Output of a DFT surrogate (not first-principles results):

crystal  symmetry  case  functional  remark  formation energy (charge 0, Fermi level at VBM) [eV]
InAs  P63mc  Pr on In's site, in the growth that favours it most  ML-r²SCAN+rVV10 with HSE06 band edges  further charges may be stable  1.82
ordered In$_{0.5}$Al$_{0.5}$Sb  P-4m2, No. 115  point defect Sn$_{\mathrm{Sb}}$, at the allowed chemical potentials that minimize its formation energy  ML-r²SCAN+rVV10 with HSE06 band edges  further charges may be stable  0.84
Cu$_{2}$Ga$_{2}$Te$_{3}$S  C2, No. 5  point defect Sc$_{\mathrm{Cu}}$, at the allowed chemical potentials that minimize its formation energy  ML-r²SCAN+rVV10 with HSE06 band edges  further charges may be stable  3.35
SiP2O7  P63/m  interstitial Li, in the growth that favours it most  ML-r²SCAN with HSE06 band edges  further charges may be stable  3.29
HfSe$_{3}$  P2$_{1}$/m, No. 11  point defect Br$_{\mathrm{Se}}$, at the allowed chemical potentials that minimize its formation energy  ML-r²SCAN+rVV10 with HSE06 band edges  further charges may be stable  1.33
ZnGeAs$_{2}$  I-42d, No. 122  point defect C$_{\mathrm{As}}$, at the allowed chemical potentials that minimize its formation energy  ML-r²SCAN with HSE06 band edges  further charges may be stable  2.54
BaCd$_{2}$As$_{2}$  P-3m1, No. 164  point defect N$_{\mathrm{As}}$, at the allowed chemical potentials that minimize its formation energy  ML-r²SCAN+rVV10 with HSE06 band edges  further charges may be stable  2.37
calcium ferrite-type SrIn$_{2}$O$_{4}$  -  point defect H$_{\mathrm{i}}$, at the allowed chemical potentials that minimize its formation energy  ML-r²SCAN with HSE06 band edges  further charges may be stable  1.70
Sr$_{2}$Zn$_{2}$As$_{3}$  C2/m, No. 12  point defect Sn$_{\mathrm{As}}$, at the allowed chemical potentials that minimize its formation energy  ML-r²SCAN with HSE06 band edges  further charges may be stable  1.52
norsethite BaMg(CO$_{3}$)$_{2}$  R-3c, No. 167  vanadium at the Mg position, at the allowed chemical potentials that minimize its formation energy  ML-r²SCAN with HSE06 band edges  further charges may be stable  0.86
SrLa$_{2}$Al$_{2}$O$_{7}$  I4/mmm, No. 139  point defect Ge$_{\mathrm{Al}}$, at the allowed chemical potentials that minimize its formation energy  ML-r²SCAN with HSE06 band edges  further charges may be stable  1.79
Ca2SiO4  Pnma  Al on Si's site, in the growth that favours it most  ML-r²SCAN with HSE06 band edges  further charges may be stable  1.41
YZnPO  R-3m, No. 166  point defect C$_{\mathrm{P}}$, at the allowed chemical potentials that minimize its formation energy  ML-r²SCAN with HSE06 band edges  further charges may be stable  2.44
K2RbInAs2  Cmce  C on As's site, in the growth that favours it most  ML-r²SCAN+rVV10 with HSE06 band edges  further charges may be stable  3.50
ZnAs$_{2}$  P4$_{3}$2$_{1}$2, No. 96  point defect N$_{\mathrm{As}}$, at the allowed chemical potentials that minimize its formation energy  ML-r²SCAN with HSE06 band edges  further charges may be stable  2.11
BaCu$_{2}$SnS$_{4}$  P3$_{1}$21, No. 152  point defect Al$_{\mathrm{Sn}}$, at the allowed chemical potentials that minimize its formation energy  ML-r²SCAN with HSE06 band edges  further charges may be stable  0.81